ML-r2SCAN+rVV10 with HSE06 band edges gives PbF2(111) [Fm-3m] on CaMg2Sb2(0001) [P-3m1] a valence band offset of PbF2 with respect to CaMg2Sb2 of -4.05 eV.
ML-r2SCAN+rVV10 with HSE06 band edges predicts that SrF2(111) [Fm-3m] on Ga2AsP(001) [P-4m2] [zincblende (100)] has a valence band offset of SrF2 with respect to Ga2AsP of -5.83 eV.
ML-r2SCAN+rVV10 with HSE06 band edges gives Fm-3m ZrO2(111) on F-43m SiC(100), fit 2 a valence band offset of ZrO2 with respect to SiC of -2.12 eV.
ML-r2SCAN+rVV10 with HSE06 band edges gives F-43m ZnS(110) on P-3m1 SnSe2(0001) a valence band offset of ZnS with respect to SnSe2 of -0.18 eV.
ML-r2SCAN+rVV10 with HSE06 band edges predicts that Th3N4(0001) [R-3m] on InP(110) [F-43m] has a valence band offset of Th3N4 with respect to InP of -0.17 eV.
ML-r2SCAN+rVV10 with HSE06 band edges predicts that Cs2SnCl6(111) [Fm-3m] on Nd2O3(0001) [P-3m1] (remark: 4f levels left out) has a valence band offset of Cs2SnCl6 with respect to Nd2O3 of -1.88 eV.
ML-r2SCAN+rVV10 with HSE06 band edges predicts that Ag2GeO3(010) [P2_12_12_1] on Dy2O3(110) [Ia-3] (remark: 4f levels left out) has a valence band offset of Ag2GeO3 with respect to Dy2O3 of 1.13 eV.
ML-r2SCAN+rVV10 with HSE06 band edges predicts that Fm-3m TmN(100) on I-42d AgAlS2(101), fit 2 (remark: 4f levels left out) has a valence band offset of TmN with respect to AgAlS2 of 1.12 eV.
ML-r2SCAN+rVV10 with HSE06 band edges gives Sc2Si2O7(110) [C2/m] on TiO2(110) [P4_2/mnm], fit 2 a valence band offset of Sc2Si2O7 with respect to TiO2 of -0.66 eV.
ML-r2SCAN+rVV10 with HSE06 band edges predicts that InP(110) [F-43m] on CdCN2(01-12) [R-3m], fit 2 has a valence band offset of InP with respect to CdCN2 of 0.69 eV.
ML-r2SCAN+rVV10 with HSE06 band edges predicts that BP(110) [F-43m] on InP(110) [F-43m] has a valence band offset of BP with respect to InP of 0.43 eV.
ML-r2SCAN+rVV10 with HSE06 band edges predicts that GeTe(111) [Fm-3m] on BeP2(11-1) [C2/c] has a valence band offset of GeTe with respect to BeP2 of 0.80 eV.
ML-r2SCAN+rVV10 with HSE06 band edges gives KTbS2(10-14) [R-3m] on GaAs(110) [F-43m] (remark: 4f levels left out) a valence band offset of KTbS2 with respect to GaAs of -1.41 eV.
ML-r2SCAN+rVV10 with HSE06 band edges predicts that BAs(110) [F-43m] on ZnGa2O4(100) [Fd-3m] has a valence band offset of BAs with respect to ZnGa2O4 of 3.63 eV.
ML-r2SCAN+rVV10 with HSE06 band edges predicts that C2/c CaGa4O7(20-1) on I4/mcm TlInSe2(100), fit 2 has a valence band offset of CaGa4O7 with respect to TlInSe2 of -2.26 eV.
ML-r2SCAN+rVV10 with HSE06 band edges gives FeAs2(010) [Pnnm] on SrBi2Ta2O9(100) [Cmc2_1] a valence band offset of FeAs2 with respect to SrBi2Ta2O9 of 2.07 eV.